A fitted model's guesses for possibly hypothetical materials (not simulated directly).

## Al0.5Ga0.5P0.5625Sb0.4375/GaP heterostructure, pseudomorphic on GaAs(110)
ML-HSE06+SOC results
estimated band gap Eg of Al0.5Ga0.5P0.5625Sb0.4375: 1.12 eV

## AlP0.5625Sb0.4375/In0.5Ga0.5As0.9375P0.0625 heterostructure, pseudomorphic on GaAs(110)
ML-HSE06+SOC results
estimated band gap Eg of AlP0.5625Sb0.4375: 1.14 eV

## InP/Al0.0625Ga0.9375As0.1875Sb0.8125 heterostructure, pseudomorphic on InP(001)
ML-HSE06+SOC results
estimated band gap Eg of InP: 1.38 eV

## Si0.125Ge0.875/In0.1875Al0.8125As0.6875Sb0.3125 heterostructure, pseudomorphic on GaAs(001)
ML-HSE06+SOC results
estimated band gap Eg of Si0.125Ge0.875: 0.81 eV

## In0.6875Ga0.3125P/In0.5625Al0.4375P heterostructure, pseudomorphic on GaAs(001)
ML-HSE06+SOC results
estimated band gap Eg of In0.6875Ga0.3125P: 1.66 eV

## In0.8125Ga0.1875As/In0.75Al0.25P heterostructure, pseudomorphic on In0.5Al0.5As(001)
ML-HSE06+SOC results
estimated band gap Eg of In0.8125Ga0.1875As: 0.420 eV

## Ge0.9375Sn0.0625/Si0.5Ge0.4375Sn0.0625 on GaAs(110)
ML-HSE06+SOC results
estimated band gap Eg of Ge0.9375Sn0.0625: 0.477 eV

## InAs/MgSe0.125Te0.875 heterostructure, pseudomorphic on CdTe(110)
ML-HSE06+SOC results
estimated band gap Eg of InAs: 0.081 eV

## MgS0.125Se0.5625Te0.3125/In0.3125Al0.6875As0.9375Sb0.0625 heterostructure, pseudomorphic on CdS0.5625Se0.4375(110)
ML-HSE06+SOC results
estimated band gap Eg of MgS0.125Se0.5625Te0.3125: 2.86 eV

## In0.25Ga0.75As0.375Sb0.625/In0.125Al0.875Sb heterostructure, pseudomorphic on InAs(001)
ML-HSE06+SOC results
estimated band gap Eg of In0.25Ga0.75As0.375Sb0.625: 0.306 eV

## In0.4375Al0.5625As/AlAs on InP(001)
ML-HSE06+SOC results
estimated band gap Eg of In0.4375Al0.5625As: 1.53 eV

## Ge/In0.875Al0.125P on Ge(110)
ML-HSE06+SOC results
estimated band gap Eg of Ge: 0.71 eV

## GaAs0.25Sb0.75/In0.5625Al0.4375As heterostructure, pseudomorphic on AlAs0.8125Sb0.1875(001)
ML-HSE06+SOC results
estimated band gap Eg of GaAs0.25Sb0.75: 0.67 eV

## Sn/Si0.75Ge0.25 heterostructure, pseudomorphic on Si0.875Ge0.125(001)
ML-HSE06+SOC results
estimated band gap Eg of Sn: 0.229 eV

## GaAs/Si0.34375Ge0.65625 on Si0.5Ge0.5(001)
ML-HSE06+SOC results
estimated band gap Eg of GaAs: 1.23 eV

## In0.3125Al0.6875As0.75Sb0.25/InP heterostructure, pseudomorphic on InP(001)
ML-HSE06+SOC results
estimated band gap Eg of In0.3125Al0.6875As0.75Sb0.25: 1.48 eV

## In0.125Ga0.875P0.75Sb0.25/In0.5625Ga0.4375As heterostructure, pseudomorphic on GaSb(001)
ML-HSE06+SOC results
estimated band gap Eg of In0.125Ga0.875P0.75Sb0.25: 0.417 eV

## Zn0.75Mg0.25Se/Cd0.125Mg0.875Se on ZnSe(001)
ML-HSE06+SOC results
estimated band gap Eg of Zn0.75Mg0.25Se: 2.55 eV

## In0.8125Ga0.1875P/Al0.0625Ga0.9375As0.4375Sb0.5625 on GaAs(001)
ML-HSE06+SOC results
estimated band gap Eg of In0.8125Ga0.1875P: 1.55 eV

## AlSb/Al0.75Ga0.25Sb heterostructure, pseudomorphic on Al0.1875Ga0.8125Sb(001)
ML-HSE06+SOC results
estimated band gap Eg of AlSb: 1.47 eV

## Hg0.5Zn0.3125Mg0.1875Se/ZnTe heterostructure, pseudomorphic on Zn0.125Cd0.875Se(001)
ML-HSE06+SOC results
estimated band gap Eg of Hg0.5Zn0.3125Mg0.1875Se: 0.97 eV

## Si0.125Ge0.875/Si0.1875Ge0.6875Sn0.125 heterostructure, pseudomorphic on Si0.4375Ge0.5625(001)
ML-HSE06+SOC results
estimated band gap Eg of Si0.125Ge0.875: 0.78 eV

## In0.3125Al0.3125Ga0.375N/AlN heterostructure, pseudomorphic on GaN(0001)
ML-HSE06+SOC results
estimated band gap Eg of In0.3125Al0.3125Ga0.375N: 2.62 eV

## In0.375Al0.1875Ga0.4375As/Al0.5Ga0.5N0.8125P0.1875 heterostructure, pseudomorphic on InP(001)
ML-HSE06+SOC results
estimated band gap Eg of In0.375Al0.1875Ga0.4375As: 0.99 eV